Estimated by a model fitted to DFT

Within ML-HSE06, the Fe_Si-Y_Si pair in low quartz (SiO2) (remark: shallow levels aren't counted) is found to have a thermodynamic +2/+1 level above the valence band of 0.19 eV. An extra Ga atom between lattice sites and a single F atom replacing N on neighbouring sites in wurtzite GaN (P63mc) was studied in ML-estimated HSE06 (remark: shallow levels aren't counted), where its energy of the +1/0 transition above the valence band top equals 3.02 eV. Within surrogate HSE06, the first-neighbour pair formed by the P-on-O substitution and substitutional Si on the Hf site in monoclinic HfO2 (remark: shallow levels aren't counted) is found to have a thermodynamic charge transition level (-1/-3) from the valence band of 5.56 eV. An interstitial K atom paired with As on the Al sublattice at nearest-neighbour distance in α-Al2O3 was studied in ML-HSE06 (remark: shallow levels aren't counted), where its +3/+2 level, VBM-referenced equals 3.3 eV. Mg on Ce's site next to interstitial Na in ceria (CeO2) was studied in estimated HSE06 (remark: shallow levels aren't counted), where its position of the +1/-1 level above the VBM equals 1 eV. Within ML-predicted HSE06, Sb substituting for Si next to an extra, interstitial Mn atom in zircon, ZrSiO4 (remark: shallow levels aren't counted) is found to have a +3/+2 thermodynamic level (from VBM) of 2.53 eV. Substitutional Cu on the Ga sublattice paired with substitutional Hf on the Ga sublattice in zinc-blende GaAs was studied in ML-HSE06 (remark: shallow levels aren't counted), where its ε(0/-1) above the valence band maximum equals 0.23 eV. C at an interstitial site with a vacancy left by a missing Ga atom as its nearest neighbour in β-Ga2O3 (C2/m) was studied in ML-predicted HSE06 (remark: shallow levels aren't counted), where its transition level above valence band (+2/+1) equals 1.32 eV. Within ML-HSE06, the B_Zr-H_i complex in monoclinic ZrO2 (remark: shallow levels aren't counted) is found to have a transition level above valence band (+1/0) of 0.72 eV. A nearest-neighbor pair of a chlorine atom at an interstitial site and a scandium vacancy in cubic Sc2O3 (Ia-3) was studied in surrogate HSE06 (remark: shallow levels aren't counted), where its transition level above valence band (-3/-4) equals 5.13 eV. A single Li interstitial with a single O interstitial as its nearest neighbour in hexagonal La2O3 (P-3m1) was studied in ML-HSE06 (remark: shallow levels aren't counted), where its energy of the +2/+1 transition above the valence band top equals 0.42 eV. Within surrogate HSE06 hybrid DFT, a defect pair of interstitial C and an interstitial vanadium atom in C (Fd-3m) (remark: shallow levels aren't counted) is found to have an E(-/0) - E_VBM of 4.28 eV.